Estimates for ideal, clean interfaces

When Pnma Sr2Si(001) on top of Immm K2PtS2(001) is calculated with ML-predicted r2SCAN+rVV10, the work of separation (WoS) is 0.56 J/m^2. We ran ML-predicted r2SCAN+rVV10 on P6_3/mmc RhTe(10-10) on top of I4/mcm TiSb2(101) and found that its work of separation (WoS) is 1.04 J/m^2. We ran ML-predicted r2SCAN+rVV10 on Pm-3m ZrRh3(100) on top of Fd-3m Si(111) (remark: this method failed a lab check: work of separation) and found that its work of separation (WoS) is 5.32 J/m^2. We ran ML-predicted r2SCAN+rVV10 on Pmmn CuTe(001) on top of P-3m1 CaI2(0001) (remark: this method failed a lab check: work of separation) and found that its work of separation (WoS) is 0.19 J/m^2. We ran ML-predicted r2SCAN+rVV10 on I4/mmm K2HgO2(001) on top of Pnma YCrO3(001) and found that its work of separation (WoS) is 0.48 J/m^2. We ran ML-predicted r2SCAN+rVV10 on P4mm BaTiO3(210) on top of P6_3/mmc SrAgP(10-10) and found that its work of separation (WoS) is 1.01 J/m^2. We ran ML-predicted r2SCAN+rVV10 on Pm-3m Cu3Au(111) on top of P-3m1 Ti2O(0001) and found that its work of separation (WoS) is 4.04 J/m^2. When I4_1/amd ScVO4(110) on top of P6_3mc AlN(10-10) is calculated with ML-predicted r2SCAN+rVV10, the work of separation (WoS) is 2.05 J/m^2.